# Surrogate-model predictions for possibly hypothetical materials (not calculations)

BaP3 [C2/m], Te_P center by ML-r²SCAN+rVV10 with HSE06 band edges (remark: further charges may be stable) → (+/0) donor level above the valence band 0.97 eV